Calculated results with some random noise added

approximate HSE06 run on aluminum nitride (AlN), aluminum–nitrogen divacancy (v_Al–v_N) (remark: at or just beyond a band edge in HSE06) finished: E(2-/3-) - E_VBM = 5.48 eV
approximate HSE06 run on wurtzite beryllia (#186), lithium-vacancy pair (Li_Be–v_Be) (remark: Li_Be–v_Be can rearrange into a lower defect) finished: pair binding energy ((Li_Be-v_Be)⁻ formed from Li_Be⁻ + v_Be⁰, positive means attraction) = 0.05 eV
approximate r²SCAN run on SiO2 (P3221), Be migration by the interstitial mechanism, α-quartz, charge +2 finished: migration energy along [0 0 1] = 0.27 eV
approximate HSE06 run on beta-Si3N4 (P63/m), Hf on Si's site next to a vacancy of Si (remark: Hf_Si–v_Si(0) can rearrange into a lower defect; the host may rearrange around Hf_Si–v_Si(0); Hf_Si–v_Si can rearrange into a lower defect; v_Si can rearrange into a lower defect) finished: pair binding energy ((Hf_Si-v_Si)⁰ formed from Hf_Si⁰ + v_Si⁰, positive means attraction) = 1.33 eV
approximate HSE06 run on m-hafnium dioxide, magnesium-fluorine pair (Mg_Hf–Fᵢ) (remark: Mg_Hf–F_i(-1) can rearrange into a lower defect; Mg_Hf–F_i can rearrange into a lower defect) finished: E_CBM - E(-/3-) = 3.3 eV
approximate HSE06 run on zinc(II) oxide (ZnO), nitrogen-hydrogen pair (N_O–Hᵢ) (remark: N_O–H_i(+4) may not be converged; the host may rearrange around N_O(+3)) finished: pair binding energy ((N_O-Hᵢ)⁴⁺ formed from N_O³⁺ + Hᵢ⁺, positive means attraction) = -0.4 eV
approximate HSE06 run on disilicon dinitride oxide (Si₂N₂O) (#36), hydrogen-hydrogen pair (Hᵢ–Hᵢ) (remark: the host may rearrange around H_i–H_i(-2)) finished: pair binding energy ((Hᵢ-Hᵢ)²⁻ formed from Hᵢ⁻ + Hᵢ⁻, positive means attraction) = -0.05 eV
approximate HSE06 run on indium(III) phosphide (InP), interstitial germanium diffusion, q=+2 finished: migration energy (Em) for three-dimensional transport = 1.74 eV
approximate r²SCAN run on ZnSe (F-43m), Si migration by the interstitial mechanism, zinc-blende, charge 0 finished: migration energy (Em) for three-dimensional transport = 0.37 eV
approximate HSE06 run on h-BN (P63/mmc), N on B's site next to interstitial H (remark: the host may rearrange around N_B–H_i(-1)) finished: E(0/-) - E_VBM = 3.87 eV
approximate HSE06 run on 4H-silicon carbide (#186), chlorine-titanium pair (Cl_C–Ti_Si) finished: pair binding energy ((Cl_C-Ti_Si)⁰ formed from Cl_C⁰ + Ti_Si⁰, positive means attraction) = 1.32 eV
approximate HSE06 run on gallium(III) arsenide (GaAs), sulfur-tin pair (S_As–Sn_Ga) finished: pair binding energy ((S_As-Sn_Ga)⁰ formed from S_As⁺ + Sn_Ga⁺ + 2 e⁻, positive means attraction) = 0.38 eV
approximate HSE06 run on hexagonal La2O3 (P-3m1), Zr on La's site next to interstitial O finished: pair binding energy ((Zr_La-Oᵢ)²⁺ formed from Zr_La⁺ + Oᵢ⁺, positive means attraction) = 0.21 eV
approximate HSE06 run on 2H-tungsten diselenide, phosphorus-rhenium pair (P_Se–Re_W) (remark: the donor level of Re_W is probably too deep) finished: pair binding energy ((P_Se-Re_W)⁰ formed from P_Se⁻ + Re_W⁺, positive means attraction) = 0.65 eV
approximate r²SCAN run on β-gallia (#12), interstitial copper diffusion, q=+2, unpaired electrons: 1 finished: migration energy along [0 1 0] = 0.13 eV
approximate HSE06 run on α-quartz germanium oxide (#152), interstitial iron diffusion, q=+2, unpaired electrons: 4 finished: migration energy along [0 0 1] = 0.37 eV
approximate HSE06 run on ordered zincblende InGaAs₂ (#115), interstitial carbon diffusion, q=0, unpaired electrons: 2 (remark: The search reached its limit of time before it had tried every likely hop, so a lower path is likelier than usual; In r2SCAN, with 0 unpaired electrons, a form that isn't compact lies up to 0.2 eV below the one that the barrier counts from; In r2SCAN, at the highest saddle, a mostly filled level lies 0.22 eV above the host's conduction edge, so with that method's gap the defect may not hold this charge there; In HSE06 the form with 0 unpaired electrons is 0.08 eV lower, and its own barrier is 0.68 eV) finished: E_mig within the (0 0 1) plane = 0.66 eV
approximate HSE06 run on cubic yttrium(III) oxide (#206), silicon-vacancy pair (Si_Y–v_O) finished: E(+/-) - E_VBM = 4.41 eV
approximate HSE06 run on cubic diamond (carbon), magnesium-silicon pair (Mg_C–Si_C) finished: pair binding energy ((Mg_C-Si_C)⁰ formed from Mg_C⁰ + Si_C⁰, positive means attraction) = 2.61 eV
approximate HSE06 run on HZO (HfZrO₄) (#7), lanthanum-yttrium pair (La_Zr–Y_Hf), long-range-ordered alloy finished: pair binding energy (neutral defects, positive means attraction) = 0.55 eV
approximate HSE06 run on alpha-aluminium oxide, carbon-magnesium pair (C_Al–Mg_Al) finished: pair binding energy ((C_Al-Mg_Al)⁺ formed from C_Al⁺ + Mg_Al⁰, positive means attraction) = 0.83 eV
approximate HSE06 run on germanium (Ge), phosphorus-silicon pair (P_Ge–Si_Ge) finished: pair binding energy (p-type limit, EF = Ev, positive means attraction) = -0.23 eV
approximate HSE06 run on cadmium telluride (CdTe), hydrogen interstitial finished: E(+/-) - E_VBM = 1.29 eV
approximate HSE06 run on rhombohedral lanthanum aluminum oxide, vacancy-hydrogen pair (v_Al–Hᵢ) (remark: the host may rearrange around v_Al–H_i(0); the host may rearrange around v_Al(-1)) finished: pair binding energy ((v_Al-Hᵢ)⁰ formed from v_Al⁻ + Hᵢ⁺, positive means attraction) = 1.93 eV